Estimated by a model fitted to DFT

crystal & method & remark & result \\
\hline
orthorhombic V$_2$B$_3$(010)/tetragonal ZnGeP$_2$(100) & surrogate r2SCAN+rVV10 & this method failed a lab check: work of separation & interface separation energy 2.82 J/m2 \\
α-V$_3$S(101)/yellow TlI(010) & surrogate r2SCAN+rVV10 & this method failed a lab check: work of separation & interface separation energy 0.97 J/m2 \\
P213 RhSi(111) on Fm-3m BaF2(111) & surrogate r2SCAN+rVV10 & this method failed a lab check: work of separation & interface separation energy 0.55 J/m2 \\
3C-Ag(100)/hexagonal ScTe(10-10) & surrogate r2SCAN+rVV10 & - & interface separation energy 0.8 J/m2 \\
Ga(010) deposited on ZnF$_2$(110) (rutile type) & surrogate r2SCAN+rVV10 & this method failed a lab check: a work of adhesion's change between two substrates & work of interfacial separation per unit area 0.64 J/m2 \\
rhombohedral Ni$_3$S$_2$(10-11)/tetragonal WB(001) & surrogate r2SCAN+rVV10 & - & interface separation energy 2 J/m2 \\
CsCl-type VTc(100)/monoclinic Ti$_8$Se$_3$(20-1) & surrogate r2SCAN+rVV10 & - & interface separation energy 5.29 J/m2 \\
cubic CaSe(100)/tetragonal BaTe$_3$(001) & surrogate r2SCAN+rVV10 & - & interface separation energy 0.27 J/m2 \\